Machine-learning estimates for possibly hypothetical materials.

Within ML-HSE06 hybrid DFT, Mg4SrSe5 (space group Cmc2_1, orthorhombic) is found to have an estimated band gap of 3.45 eV.
Within ML-G0W0 with spin-orbit coupling, HgGeSiO5 (space group C2/c, monoclinic) is found to have an estimated band gap of 3.91 eV.
C2H10F7N2Ta (space group C2/c) was studied in ML-DD-RSH-CAM with spin-orbit coupling, where its estimated band gap equals 10.57 eV.
Within ML-HSE06 hybrid DFT, KInO2 (space group I4/mcm, tetragonal) is found to have an estimated band gap of 3.23 eV.
Ba4CrGe3O12 (space group Im-3m, cubic) was studied in ML-HSE06 hybrid DFT, where its estimated band gap equals 1.75 eV.
LiInSeS (space group F-43m, cubic) was studied in ML-HSE06 hybrid DFT, where its estimated band gap equals 2.24 eV.
Within ML-HSE06 hybrid DFT, CaLaHfScS6 (space group P3, trigonal) is found to have an estimated band gap of 2.73 eV.
Within ML-GW (G0W0@HSE06), Zn(NH2)Cl (space group Pna2_1, orthorhombic) is found to have an estimated band gap of 7.06 eV.